Calculated results with some random noise added

Crystal; Symmetry; System; Theory; Remark; Transition level above valence band (+3/+1) [eV]
monoclinic HfO2; P21/c; nearest-neighbor pair of yttrium at a hafnium site and sulfur at an oxygen site; approximate HSE06; a level of S_O–Y_Hf may be missing; 1.96